ML-r2SCAN+rVV10 predicts that Ca5Ge2Te2 (No. 64) has a formation energy per atom of -1.29 eV atom⁻¹.
ML-r2SCAN predicts that Y2CuSi (No. 123) has a formation energy per atom of -0.48 eV atom⁻¹.